Surrogate-model predictions

zinc-blende GaSb (F-43m), Ga on Sb's site next to interstitial Ni; ML-estimated HSE06 (remark: shallow levels aren't counted); E(0/-) - E_VBM: 0.17 eV
bixbyite In2O3 (Ia-3), Ca on In's site next to Mo on In's site; estimated HSE06; Eb for neutral pair from neutral constituents (energy cost of separating the pair): 2.67 eV
Si-I, defect pair of a substitutional Ru atom and a single vacancy (Ru_Si–V_Si); ML-HSE06 (remark: shallow levels aren't counted); E(0/-) - E_VBM: 0.91 eV
wurtzite GaN, defect pair of substitutional Cl on the N site and substitutional Fe on the Ga site (Cl_N–Fe_Ga); ML-estimated HSE06; Eb for neutral pair from neutral constituents (energy cost of separating the pair): 1.81 eV
zinc-blende AsGa (F-43m), defect pair of substitutional Re on the Ga site and substitutional Te on the As site (Re_Ga–Te_As); ML-predicted HSE06 (remark: shallow levels aren't counted); E(2+/+) - E_VBM: 0.18 eV
α-quartz O2Si, defect pair of substitutional Mg on the Si site and a native O interstitial (Mg_Si–O_i); ML-estimated HSE06 (remark: shallow levels aren't counted); E(-/2-) - E_VBM: 4.4 eV
baddeleyite-type HfO2, defect pair of N at an interstitial site and Ni at an interstitial site (N_i–Ni_i); ML-predicted HSE06; Eb for N_i^{3-} + Ni_i^{0} ⇌ (N_i–Ni_i)^{3-} (energy cost of separating the pair): 0.75 eV
rutile tin dioxide (P4$_2$/mnm), Re substituting for Sn complexed with Mn substituting for Sn; estimated HSE06; Eb for neutral pair from neutral constituents (energy cost of separating the pair): 1.25 eV
β-N4Si3, Mn interstitial migration, 1+ charge state; surrogate HSE06; migration barrier: 0.19 eV
monoclinic Ga2O3, defect pair of substitutional P on the O site and Cr at an interstitial site (P_O–Cr_i); ML-HSE06 (remark: shallow levels aren't counted); E(0/-) - E_VBM: 4.11 eV
3C-CSi, Si-vacancy-assisted migration of Si-site W, 1+ charge state; ML-predicted r2SCAN; migration barrier: 5.27 eV
quartz-type GeO2, defect pair of substitutional Sc on the Ge site and F at an interstitial site (Sc_Ge–F_i); ML-predicted HSE06; Eb for Sc_Ge^{0} + F_i^{0} ⇌ (Sc_Ge–F_i)^{0} (energy cost of separating the pair): 1.35 eV
bulk 2H-S2W, Ge interstitial migration, 2+ charge state; estimated r2SCAN; migration barrier: 1.43 eV
diamond (C), defect pair of a substitutional B atom and a substitutional Br atom (B_C–Br_C); ML-predicted HSE06; Eb for B_C^{-} + Br_C^{+} ⇌ (B_C–Br_C)^{0} (energy cost of separating the pair): 2.02 eV
zinc-blende CdTe (F-43m), defect pair of substitutional Mg on the Cd site and a Te vacancy (Mg_Cd–V_Te); ML-estimated HSE06; Eb for EF at the CBM (energy cost of separating the pair): 0.14 eV
diamond-cubic Ge, defect pair of a substitutional As atom and a substitutional Nb atom (As_Ge–Nb_Ge); surrogate HSE06; Eb for EF at the CBM (energy cost of separating the pair): 0.78 eV
bixbyite O3Sc2, Y interstitial migration, 1+ charge state; ML-estimated r2SCAN; migration barrier: 1.81 eV
zinc-blende SeZn, defect pair of substitutional C on the Se site and a Se vacancy (C_Se–V_Se); ML-predicted HSE06 (remark: shallow levels aren't counted); E(2+/+) - E_VBM: 0.04 eV
ordered zinc-blende In0.5Ga0.5As, Hf interstitial migration, neutral charge state; surrogate r2SCAN; migration barrier: 1.08 eV
alpha-Al2O3 (R-3c), defect pair of substitutional Be on the Al site and substitutional Mg on the Al site (Be_Al–Mg_Al); ML-predicted HSE06; Eb for EF at midgap (energy cost of separating the pair): -0.45 eV
tetragonal O3SrTi (I4/mcm), defect pair of substitutional Cu on the Sr site and substitutional Se on the O site (Cu_Sr–Se_O); ML-HSE06 (remark: shallow levels aren't counted); E(2+/+) - E_VBM: 1.12 eV
zinc-blende SZn, defect pair of substitutional Ca on the Zn site and substitutional Se on the S site (Ca_Zn–Se_S); estimated HSE06; Eb for neutral pair from neutral constituents (energy cost of separating the pair): 0.01 eV
fluorite CaF2, defect pair of substitutional Y on the Ca site and a Ca vacancy (Y_Ca–V_Ca); surrogate HSE06 (remark: shallow levels aren't counted); E(+/0) - E_VBM: 1.35 eV
YOF (R-3m), Mn migration by the vacancy mechanism, rhombohedral, on Y's site, paired with a vacancy of Y, charge -3; ML-HSE06; migration barrier: 2.88 eV